Estimates from a network trained on simulations for known or invented materials (not first-principles results).

Calculations on VAs2O7 [C2/c] with ML-r2SCAN+U yield a widest phonon gap of 137 cm-1.
Calculations on CrAsS4 [P2/m] with ML-r2SCAN+rVV10 yield a widest phonon gap of 1 cm-1.
Calculations on AgGeP [R3m] with ML-r²SCAN yield a widest phonon gap of 94 cm-1.
Calculations on Zn3TeAs2O5 [Cc] with ML-r²SCAN yield a widest phonon gap of 86 cm-1.